# Surrogate-model predictions for real and hypothetical materials

ML-r2SCAN+rVV10 run on non-crystalline Si0.84Te0.12Zr0.04Ox (remark: a learned potential made the glass) finished: density = 2.74 g/cm³
ML-DFT-r2SCAN run on a-Fe0.63B0.21Nb0.16 (remark: a learned potential made the glass) finished: density = 7.58 g/cm³
ML-r2SCAN+rVV10 run on non-crystalline Se0.44Sb0.41Ga0.15 (remark: a learned potential made the glass) finished: density = 5.36 g/cm³
ML-r2SCAN+rVV10 run on amorphous Sn39Zn39Mg22 oxide (remark: a learned potential made the glass) finished: density = 5.70 g/cm³
ML-r2SCAN+rVV10 run on non-crystalline Ge0.52Si0.48Ox (remark: a learned potential made the glass) finished: density = 2.97 g/cm³
ML-r2SCAN+rVV10 run on amorphous Zr11Se51Te38 (remark: a learned potential made the glass) finished: density = 5.06 g/cm³
ML-r2SCAN+rVV10 run on non-crystalline Zr0.58Ti0.28B0.14O1.93 (remark: a learned potential made the glass) finished: density = 4.72 g/cm³
ML-DFT-r2SCAN run on a-Fe0.75Ta0.13Si0.12 (remark: a learned potential made the glass) finished: density = 9.04 g/cm³
ML-DFT-r2SCAN run on non-crystalline B0.57Fe0.36Zr0.07 (remark: a learned potential made the glass) finished: density = 6.31 g/cm³
ML-r2SCAN+rVV10 run on amorphous Al63Hf30Si7 oxide (remark: a learned potential made the glass) finished: density = 5.41 g/cm³
ML-DFT-r2SCAN run on amorphous Fe77B15P8 (remark: a learned potential made the glass) finished: density = 7.19 g/cm³
ML-r2SCAN+rVV10 run on amorphous Bi57Co25Ga18 oxide (remark: a learned potential made the glass) finished: density = 7.60 g/cm³
ML-r2SCAN+rVV10 run on non-crystalline B0.43Ge0.4Ba0.17O1.61 (remark: a learned potential made the glass) finished: density = 3.69 g/cm³
ML-r2SCAN+rVV10 run on non-crystalline Si0.78P0.14Al0.08O2.03 (remark: a learned potential made the glass) finished: density = 2.26 g/cm³
ML-r2SCAN+rVV10 run on amorphous Sb30Te59Se11 (remark: a learned potential made the glass) finished: density = 5.78 g/cm³
ML-r2SCAN+rVV10 run on non-crystalline Te0.79Ge0.11Se0.06B0.04 (remark: a learned potential made the glass) finished: density = 5.38 g/cm³